Surrogate-model predictions

Compound  Functional  Remark  Work of separation [J/m²]
Fm-3m ZrN(100) on Pna21 BiInO3(100)  ML-predicted r2SCAN+rVV10  this method failed a lab check: work of separation  2.45
hexagonal AlB2 (10-11)/cubic SrCl2 (111)  ML-predicted r2SCAN+rVV10  this method failed a lab check: work of separation  0.37
P21/m V2O5(001) on P-62m CaAgAs(0001)  ML-predicted r2SCAN+rVV10  -  1.56
trigonal Pr2O2S (0001)/orthorhombic InS (101)  ML-predicted r2SCAN+rVV10  -  0.7
cubic HfN (100)/tetragonal K2PdCl4 (001)  ML-predicted r2SCAN+rVV10  this method failed a lab check: work of separation  1.43
Cu3Au (111)/tetragonal zirconia-structured ZrO2 (001) interface  ML-predicted r2SCAN+rVV10  this method failed a lab check: a work of adhesion's change between two substrates  0.83
cubic MgSe2 (110)/half-Heusler YPtSb (110)  ML-predicted r2SCAN+rVV10  -  1.65
H-phase Ti2AlN (0001)/cubic TiIr3 (100)  ML-predicted r2SCAN+rVV10  -  6.34
monoclinic As2Te3 (201)/tetragonal CuGaS2 (101)  ML-predicted r2SCAN+rVV10  -  0.31
orthorhombic YSi (111)/cubic Co2MnSi (111)  ML-predicted r2SCAN+rVV10  -  3.53
hcp Er (0001)/face-centered cubic Au (110)  ML-predicted r2SCAN+rVV10  -  3.79
tetragonal Y2BiO2 (101)/orthorhombic CdP2 (100)  ML-predicted r2SCAN+rVV10  this method failed a lab check: work of separation  0.84
Chevrel-phase Mo3Te4 (10-11)/CsCl-type HoRh (110)  ML-predicted r2SCAN+rVV10  -  1.87
I4/mmm Mn2Au(110) on P6222 TaGe2(10-11)  ML-predicted r2SCAN+rVV10  -  2.45
rhombohedral B13C2 (01-12)/sulvanite-type Cu3VSe4 (110)  ML-predicted r2SCAN+rVV10  this method failed a lab check: work of separation  1.36
cubic Cu3Au (100)/trigonal Ta2C (0001)  ML-predicted r2SCAN+rVV10  -  4.74
Fm-3m NbN(100) on P42/mnm ZnF2(100)  ML-predicted r2SCAN+rVV10  this method failed a lab check: work of separation  1.48
orthorhombic Ru5Si3 (010)/tetragonal TiAl3 (112)  ML-predicted r2SCAN+rVV10  -  3.94
Pm-3m TbHg(111) on Fm-3m Ar(111)  ML-predicted r2SCAN+rVV10  this method failed a lab check: work of separation  0.25
P63/mmc Re(10-10) on Fm-3m Rb2Se(110)  ML-predicted r2SCAN+rVV10  this method failed a lab check: work of separation  1.06
trigonal TiSe2 (0001)/tetragonal HfSiS (001)  ML-predicted r2SCAN+rVV10  -  0.34
orthorhombic ScGe2 (001)/tetragonal CuAl2 (101)  ML-predicted r2SCAN+rVV10  -  1.99
cubic LaNi2 (110)/SnSe (100) (Pnma)  ML-predicted r2SCAN+rVV10  this method failed a lab check: work of separation  1.61
Fm-3m RbCl(100) on P21/c TaON(11-1)  ML-predicted r2SCAN+rVV10  -  0.44
pyrite-type PdSb2 (111)/ilmenite-type CaSnO3 (0001)  ML-predicted r2SCAN+rVV10  this method failed a lab check: work of separation  0.85
face-centered cubic Pt (111)/α-Ti3AlC2 (0001)  ML-predicted r2SCAN+rVV10  -  5.98
Pm-3m FeCo(110) on I4/mcm Zr2Si(101)  ML-predicted r2SCAN+rVV10  -  3.52
B2 NdCd (100)/MgCu2-type NdPt2 (110)  ML-predicted r2SCAN+rVV10  -  3.25
CsCl-type HoRh (100)/hexagonal Pt2Si3 (0001)  ML-predicted r2SCAN+rVV10  -  4.34
orthorhombic GeS (100)/cubic Rb2S (111)  ML-predicted r2SCAN+rVV10  -  0.26
trigonal BeF2 (10-11)/cubic PbTe (110)  ML-predicted r2SCAN+rVV10  -  0.57
tetragonal MnGa (001)/cubic RuTe2 (100)  ML-predicted r2SCAN+rVV10  this method failed a lab check: work of separation  2.19